Approximate values: calculated results with some random noise added.

For diffusion of the Fe_Al-V_Al complex in θ-aluminum oxide (#12, charge state -3, unpaired electrons: 5), the upper bound on the migration barrier (in all three dimensions) at the approximate r2SCAN level of theory is about 2.87 eV.
Entry for B in place of Ga at the interface of InAs on GaSb(001) (1.33×10¹⁴ per cm²): approximate r2SCAN shift of the band offsets (InAs less GaSb) = 0.00 eV.
Checked the approximate r2SCAN segregation energy (from the interior of Al0.5Ga0.5As) for interfacial As-site O in the Al0.5Ga0.5As/GaAs(001) heterostructure (0.78 × 10¹⁴ atoms per square centimeter) and got about 0.0 eV.
Checked the approximate r2SCAN (VASP, cutoff ev: 450, mesh ang: 32) segregation energy per defect for the cobalt Σ19(331) boundary with N incorporated interstitially at position no. 1 and got -0.50 eV.
For reference, the approximate r2SCAN (Ansatz, on a learned potential's structure, coarse mesh) segregation energy per defect for the Rh Σ5(210) GB with Si and P interstitials at sites 1 and 2, respectively is about -0.59 eV.
For reference, the approximate r2SCAN upper bound on the migration barrier (in all three dimensions) for Ni migration by the interstitial mechanism in HfSiO4 (I41/amd, zircon-type, charge 0) is 2.83 eV.
In approximate r2SCAN, the migration barrier (within the (0 0 1) plane) associated with diffusion of interstitial W in bulk 2H-molybdenum disulphide (#194, charge state 0, unpaired electrons: 2) (remark: r2SCAN's barrier changed by +0.12 eV from the smaller supercell to the larger, so it may not be converged in the cell's size; In r2SCAN a form with the displaced host atom further from the guest, or the host further rearranged, lies up to 0.1 eV below the lowest compact form) is 1.2 eV.
Going by approximate r2SCAN, the activation energy of diffusion for diffusion of the Re_W-V_W complex in tungsten (remark: The final single points moved r2SCAN's barrier by +0.27 eV, so it depends on the k-points, or on which electronic state a run finds) should be about 5.4 eV.
The electron barrier for a PtSn/AlGaN2(000-1) Schottky junction (remark: this method failed its lab check), according to approximate r2SCAN with HSE06 band edges, is about 2.55 eV.
Q: What is the approximate r2SCAN with HSE06 band edges hole barrier for a pentatantalum trisilicide/gallium nitride (0001) Schottky junction (remark: this method failed its lab check)? A: 2.13 eV.
With the approximate r2SCAN+rVV10 with HSE06 band edges functional, the electron barrier from the lower sheet into the upper for PtTeS/CdPSe3 bilayer works out to -1.1 eV.
When iron disulfide (100) on a Si3Ge(110) [diamond structure (100)] substrate is treated with approximate r2SCAN+rVV10 with HSE06 band edges, the conduction offset (film less substrate) is about 0.7 eV.
The value we adopt for the approximate r2SCAN (VASP, unrelaxed, k points: 2, spin: False) shift of the electron barrier of Si-site B at the junction of amorphous Co0.50Si0.50 with Si (sample no. 4, layer 1, site no. 3, local environment: 3 Co, 2 Si) is 0.08 eV.
The table lists the approximate r2SCAN+rVV10 with HSE06 band edges conduction offset (film less substrate) for lead selenide (110) on a Mg2PN3(100) substrate as -4.29 eV.
The entry for Bi in place of Ge or Si at the interface of Si0.5Ge0.5 on Si(001) (1.69×10¹⁴ per cm²) (remark: the alloy is an ordered stand-in) records the approximate r2SCAN energy relative to the main interface site (in place of Ge, in the first atomic layer of Si0.5Ge0.5) as about 0.0 eV.
The approximate r2SCAN data give the unrelaxed work of separation for crystalline Ag3W on amorphous HfO2 with 4.5 O/nm² between them (remark: a learned potential made the glass) as about 3.48 J/m².
The approximate HSE06 + spin-orbit coupling number for the hole barrier from the first layer into the second of the interface of InxAl1−xSb (x = 0.25) with GaAs1−xSbx (x = 0.9375), pseudomorphic on GaSb(001) is -0.2 eV.
Q: What is the approximate r2SCAN free energy of segregation to grain boundaries for the Cl impurity in Mo at T = 500 K? A: -2.19 eV.
